# Output of a DFT surrogate for real and hypothetical materials (not simulated directly)

Within ML-r²SCAN, monoclinic La2Mg3Ni2Ga in Cm, monoclinic is found to have an elastic constant (C66) of 31 GPa.